# Machine-learning estimates for real and hypothetical materials (not first-principles results)

With ML-r²SCAN, we obtain for CoNi$_{13}$Ir$_{2}$Pd$_{14}$ (P$\bar{3}$m1) a rms Fermi velocity of 3.39 ×10⁵ m/s.
Calculations on AlIn$_{3}$ (R$\bar{3}$m) with ML-r²SCAN yield a mean interband ε2 from 800 to 2500 nm of 82.3.
Calculations on Hg$_{2}$NpF$_{6}$ (C2/c) with ML-r²SCAN yield a largest atomic moment of 1.96 μB.
Calculations on SnAs$_{2}$S$_{4}$O$_{2}$ (R3) with ML-HSE yield a predicted least direct gap of 2.69 eV.